Estimates from a network trained on simulations for materials that may not exist (not simulated directly):

* amorphous Si58B42 oxide: ML-r²SCAN (remark: a learned potential made the glass) static relative permittivity 3.64
* double perovskite Ca$_3$TeO$_6$: ML-HSE06 (remark: without LO-TO splitting) highest Γ-point phonon frequency 743 cm-1